Sc2AuGa (P4/mmm) by ML-r2SCAN → formation energy from the elements -0.76 eV atom⁻¹
FeAu2ScO6 (P21/c) by ML-HSE06 → ε(0) 17.3